Approximate values from a learned model for known or invented materials (not simulated directly):

Calculations on L21 Pd2ZrIn with ML-r²SCAN+rVV10 yield a formation energy from the elements of -0.8 eV per atom.

With ML-DD-r²SCANH with spin-orbit coupling, we obtain for orthorhombic strontium cadmium zirconium oxide (SrCdZr2O6) (space group Pmn2_1, no. 31) a predicted E_g of 5.6 eV.

Calculations on S_N in monoclinic strontium chromium nitride (Sr5Cr2N6) (space group C2/c, no. 15) with ML-r²SCAN with HSE06 band edges (remark: further charges may be stable) yield a donor level (0/1+) above E_v of 0.8 eV.

Calculations on tetragonal zirconium titanium sulfide (ZrTi2S) (space group P4_2/n, no. 86) with ML-DFT-r2SCAN yield a formation energy from the elements of -0.9 eV per atom.

With ML-DFT-r2SCAN, we obtain for W3Tl on amorphous ZrO2 (remark: a learned potential made the glass) an unrelaxed W_sep of 0.9 J m-2.

Calculations on the (31-1) facet of monoclinic C12H8O2N4 (space group C2/m, no. 12) (from the bulk band edges) with ML-DFT-r2SCAN yield an ionisation energy of 5.9 eV.

Calculations on Ag8Ru8O27 (space group P-4m2) with ML-r²SCAN+U yield a predicted E_g of 0.0 eV.

With ML-DFT-HSE06, we obtain for the (100) facet of monoclinic barium yttrium silver sulfide (Ba2YAg5S6) (space group C2/m, no. 12) (from the bulk band edges) an ionisation energy of 4.8 eV.

Calculations on a V2AlC/4H-SiC (0001) Schottky junction with ML-r²SCAN with HSE06 band edges (remark: this method failed a lab check) yield a φ_Bn of 0.5 eV.

Calculations on monoclinic Rh-Ag-Sn compound RhAgSn (space group P2_1, no. 4) with ML-DFT-r2SCAN yield a formation energy from the elements of -0.2 eV per atom.

With ML-r²SCAN with HSE06 band edges, we obtain for Li on Zn's site in BeZnGe2As4 (space group I-4) (in the growth that favours it most) (remark: further charges may be stable) a defect formation enthalpy with the Fermi energy at midgap of 0.2 eV.

Calculations on the (0001) facet of trigonal Al6TeS12 (space group P-31c, no. 163) with ML-DFT-r2SCAN yield an ionisation energy of 6.3 eV.

Calculations on O_As in tetragonal CuGa3As2Se2 (space group P-4m2, no. 115) (in the growth that favours it most) with ML-r²SCAN with HSE06 band edges (remark: further charges may be stable) yield a defect formation enthalpy with the Fermi energy at midgap of 2.4 eV.

Calculations on neutral Va_Nb in A15 Nb3Ir (Nb-rich) with ML-DFT-r2SCAN yield a defect formation energy of 3.2 eV.

With ML-r²SCAN+rVV10, we obtain for a-SiCN (atomic ratio Si:C:N = 17:64:19, 2.701 g/cm3) (remark: a learned potential made the glass) a formation energy per atom (E_form) of 0.1 eV per atom.

Calculations on Li_Mg in rhombohedral CaMg3(CO3)4 (space group R32, no. 155) with ML-DFT-HSE06 (remark: further charges may be stable) yield an acceptor level (1−/0) above E_v of 0.8 eV.